Predictions of a model fitted to DFT for real and hypothetical materials

We ran ML-r²SCAN+rVV10 with HSE06 band edges on Li3PO4 (100) deposited on PtS (110) and found that its valence offset (film less substrate) is -3.07 eV.

We ran ML-r²SCAN+rVV10 with HSE06 band edges on InGaAs2 (112) [zincblende (110)] deposited on SnS2 (0001) and found that its valence offset (film less substrate) is 2.03 eV.

When rhombohedral Ga2O3 (01-12) deposited on CaTe (100) is calculated with ML-r²SCAN+rVV10 with HSE06 band edges, the valence offset (film less substrate) is -3.25 eV.

When CuInO2 (01-12) deposited on HfSiO4 (110) is calculated with ML-r²SCAN+rVV10 with HSE06 band edges, the valence offset (film less substrate) is 3.03 eV.

We ran ML-r²SCAN+rVV10 with HSE06 band edges on R-3m Ba3P2O8(01-15) on Fm-3m CaTe(100) and found that its valence offset (film less substrate) is -3.55 eV.

We ran ML-r²SCAN+rVV10 with HSE06 band edges on hexagonal CdS (11-20) deposited on ZnO (11-20), fit 2 and found that its valence offset (film less substrate) is 0.59 eV.

When cubic ZrO2 (111) deposited on KF (100), fit 2 is calculated with ML-r²SCAN+rVV10 with HSE06 band edges, the valence offset (film less substrate) is 1.55 eV.

When AlGaN2 (100) [wurtzite (11-20)] deposited on Na2Te (111) is calculated with ML-r²SCAN+rVV10 with HSE06 band edges, the valence offset (film less substrate) is -0.83 eV.